Surrogate-model predictions

formula	functional	remark	result
lanthanum (001) on top of scandium diboride (10−11)	surrogate r2SCAN+rVV10	this method has passed no lab check, and failed one on pairs that react	interface separation energy 2.2 J m⁻²
TaNi2 (001) on silicon carbide (110) (F-43m)	surrogate r2SCAN+rVV10	this method failed a lab check: work of separation	work of separation per unit area 3.8 J m⁻²
NbIr (101) on RbLaS2 (0001)	surrogate r2SCAN+rVV10	this method failed a lab check: work of separation	work of separation per unit area 0.3 J m⁻²
LaAsTe (101) on Rb2PtS2 (011)	surrogate r2SCAN+rVV10	-	work of separation per unit area 0.4 J m⁻²
NbRh3 (110) on silver oxide (110)	surrogate r2SCAN+rVV10	this method failed a lab check: work of separation	work of separation per unit area 3.9 J m⁻²
RbNdSe2 (10-14) on beryllium oxide (11-20)	surrogate r2SCAN+rVV10	-	work of separation per unit area 0.5 J m⁻²
ScRh3 (111) on MgB9N (0001)	surrogate r2SCAN+rVV10	this method failed a lab check: work of separation	work of separation per unit area 5.2 J m⁻²
Fd-3m MgAl2O4(111) on Fd-3m Co3O4(111)	surrogate r2SCAN+rVV10	-	work of separation per unit area 3.2 J m⁻²
AlTi4N3 (0001) on Zr5Si3 (10-10)	surrogate r2SCAN+rVV10	-	work of separation per unit area 4.4 J m⁻²
Pm-3m SrTl(110) on P213 ZrOS(110)	surrogate r2SCAN+rVV10	this method failed a lab check: work of separation	work of separation per unit area 1.4 J m⁻²
Cr3C (001) on hafnium diboride (0001)	surrogate r2SCAN+rVV10	-	work of separation per unit area 6.5 J m⁻²
Cu3Sn (100) on rhombohedral indium monoselenide (0001)	surrogate r2SCAN+rVV10	this method failed a lab check: work of separation	work of separation per unit area 0.3 J m⁻²
R-3m PtTe(0001) on P63/m Sr3GaN3(0001)	surrogate r2SCAN+rVV10	this method failed a lab check: work of separation	work of separation per unit area 0.7 J m⁻²
yttrium fluorosulfide (10-10) on potassium magnesium hydride (110)	surrogate r2SCAN+rVV10	-	work of separation per unit area 0.6 J m⁻²
NiAl(110) on CaZrO3(001) (orthorhombic perovskite structure)	surrogate r2SCAN+rVV10	this method failed a lab check: a work of adhesion's change between two substrates	interface separation energy 1.3 J m⁻²
nickel germanide (001) on lithium hydroxide (001)	surrogate r2SCAN+rVV10	this method failed a lab check: work of separation	work of separation per unit area 0.4 J m⁻²
C2/m TaSb2(10-1) on R-3m Bi(01-12)	surrogate r2SCAN+rVV10	-	work of separation per unit area 0.5 J m⁻²
thulium (10-10) on potassium hexachlorostannate (100)	surrogate r2SCAN+rVV10	this method failed a lab check: work of separation	work of separation per unit area 1.4 J m⁻²
copper monotelluride (001) on LaMg (110)	surrogate r2SCAN+rVV10	-	work of separation per unit area 1.7 J m⁻²
vanadium phosphide (10-10) on Ti5Al2C3 (0001)	surrogate r2SCAN+rVV10	-	work of separation per unit area 3.8 J m⁻²
molybdenum diphosphide (111) on YPd3 (110)	surrogate r2SCAN+rVV10	-	work of separation per unit area 2.9 J m⁻²
iron disulfide (100) on calcium titanate (010)	surrogate r2SCAN+rVV10	-	work of separation per unit area 0.9 J m⁻²
Fm-3m Au(111) on Pm-3m HfRu(110)	surrogate r2SCAN+rVV10	-	work of separation per unit area 3.5 J m⁻²
NdPt2 (110) on rhodium (100)	surrogate r2SCAN+rVV10	-	work of separation per unit area 4 J m⁻²